# ML estimates for real and hypothetical materials (not first-principles results)

[ML-r2SCAN shifted to the HSE06 gap] orthorhombic Mg₃Np₂ZnN₆ (space group #36): refractive index at 589 nm = 2.94
[ML-r2SCAN+U] tetragonal Sc₂WO₆ (space group #136), at 300 K: four phonon percent of heat carrying phonons scattering = 6.2